{"formula": "K0.5Ag0.5Ta0.5Nb0.5O3/SrSnO3, (001) orientation, at the in-plane lattice constant of SrTiO3", "xc": "an ML model of a dielectric-dependent hybrid+SOC", "remark": "this method failed a lab check", "electron barrier from the first layer into the second [eV]": 0.73}